Estimates, from a fitted model

# ML-estimated enthalpy of formation [eV/atom]; ML-estimated thermal conductivity [W m⁻¹ K⁻¹]
Mo7Pt6 -0.30 27.4
F3Si -3.02 2.96
W2Ga5 -0.05 6.6
Ca6AlAs5 -1.24 1.77
Mn3N1.65P0.3 -0.45 10.0
Ho4Mg12O -0.34 21.6
K15Sn4 -0.23 0.77
HfF2 (I4/mmm, #139) -3.04 6.4